# ML estimates for materials that may not exist (not first-principles results)

crystal, method, remark, valence band offset of the film with respect to the substrate [eV]
In4Se3(100) deposited on SnTe(100), ML-r2SCAN+rVV10 with HSE06 band edges, -, -0.69
"LiF(100) deposited on GdTaO4(010), fit 2", ML-r2SCAN+rVV10 with HSE06 band edges, 4f levels left out, -1.80
Fm-3m CaF2(111) on Fd-3m CoAl2O4(100), ML-r2SCAN+rVV10 with HSE06 band edges, -, -3.47
Fm-3m NiO(100) on P63mc ZnO(11-20), ML-r2SCAN+rVV10 with HSE06 band edges, -, 0.48